compound, method, remark, energy of formation from the elements [eV atom⁻¹]
amorphous Zr82P13Al5 oxide, ML-r2SCAN+rVV10, a learned potential made the glass, -3.48